# Values estimated by a neural network for known or invented materials (not first-principles results)

Calculations on Pr3GaN in Pm-3m with ML-r2SCAN yield an electrical resistivity at 300 K of 40.3 μΩ cm. With ML-r2SCAN, we obtain for SnCuScTe2Se in P-1 a clamped-ion dielectric permittivity ε(∞) of 15.7. With an ML model of a learned potential, we obtain for amorphous Mg61Ge39 oxynitride with 7% N a mass density ρ_m of 3.43 g/cm³. Calculations on a film of X1-La2SiO5(100) on cubic OsSi(110) with ML-r2SCAN+rVV10 (remark: this method failed a lab check) yield an ideal work of separation of 1.47 J/m^2. Calculations on a (010)-oriented surface of Ni3In4(PO4)6 in P-1, no. 2 (from the bulk band edges) with ML-HSE06 yield a VBM depth below vacuum of 8.49 eV. Calculations on La3BiO6 in R-3, no. 148 with ML-r2SCAN (remark: without LO-TO splitting) yield a maximum zone-center phonon frequency (no LO-TO splitting) of 528 cm^-1. With ML-r2SCAN, we obtain for the CaAu5/ZnTe(110) interface a specific interface energy γ_i of 0.00 J/m^2. Calculations on the 1L WSSe (Se side down)/Rh(111) interface with ML-r2SCAN+rVV10 yield an unrelaxed work of separation W_sep of 1.23 J/m^2. With ML-r2SCAN, we obtain for the (131) surface of CaP4O11 in Cmce a γ_surf of 0.61 J/m^2. With ML-r2SCAN with HSE06 band edges, we obtain for S_O in SiO2 in C2/c, no. 15 (remark: further charges may be stable) a trap level E_t − E_v (+/0) of 1.47 eV. With ML-r2SCAN, we obtain for an amorphous SiO2–HfO2 dielectric stack incorporating a layer of Li–Nb–O with cation fractions of 75% Li and 25% Nb (remark: a learned potential made the glass; this method failed a lab check; the HfO2 is largely crystalline) a Vth change of -0.805 V. With ML-r2SCAN+rVV10, we obtain for the 1L PtTe2/Au(100) interface an unrelaxed work of separation W_sep of 1.06 J/m^2. Calculations on melt-quenched amorphous MgSbPSe (atomic ratio Mg:Sb:P:Se = 23:4:42:31) with ML-r2SCAN+rVV10 (remark: a learned potential made the glass) yield a ΔE_form of -0.58 eV atom⁻¹. With ML-r2SCAN, we obtain for ScNiZn2 in Cmcm an unscreened plasma frequency of 4.51 eV. Calculations on Ti4Rh7Al6 in Im-3m, no. 229 with ML-r2SCAN yield a predicted band gap of 0.00 eV. With ML-r2SCAN+rVV10, we obtain for CdAlGeAs3 in Cc, no. 9 a CBM effective mass of 0.086 m0. With ML-r2SCAN, we obtain for melt-quenched amorphous La–Si–Ti–O (19.8 at.% La, 13.2 at.% Si, 3.7 at.% Ti and 63.4 at.% O) (remark: a learned potential made the glass) an energy of formation per atom of -3.43 eV atom⁻¹. With ML-r2SCAN+rVV10, we obtain for Si3H8P2O6Ca in P2_12_12_1, no. 19 a hole effective mass m_p* of 4.9 m0. With ML-DD-RSH-CAM, we obtain for Mg_i in MgZn2O3 in Imm2, no. 44 (remark: further charges may be stable) a trap level E_t − E_v (+/0) of 4.71 eV. With ML-r2SCAN+rVV10, we obtain for melt-quenched amorphous Sn–W–Al–O (18.9 at.% Sn, 7 at.% W, 6.1 at.% Al and 68 at.% O) (remark: a learned potential made the glass) an elastic modulus of 106 GPa. Calculations on the (100) surface of Na2HfZrGa2Si2 in C2221 with ML-r2SCAN yield a work function φ of 2.64 eV. Calculations on a rhombohedral NaLuS2(10-14)/cubic InAs(110) junction with ML-r2SCAN+rVV10 with HSE06 band edges yield a valence-band offset (NaLuS2 minus InAs) of -1.31 eV. Calculations on a film of trigonal SnSe2(0001) on orthorhombic Co2Si(001), fit 3 with ML-r2SCAN+rVV10 (remark: this method failed a lab check) yield an ideal work of separation of 1.86 J/m^2. With ML-r2SCAN, we obtain for a-InGaGe (atomic ratio In:Ga:Ge = 47:16:37) (remark: a learned potential made the glass) a static dielectric constant of 26.0.